## NiV2O6 (nickel(II) metavanadate) (R3, #146), (0001) surface, from the bulk band edges
ML-r2SCAN+U results
ionization potential: 8.31 eV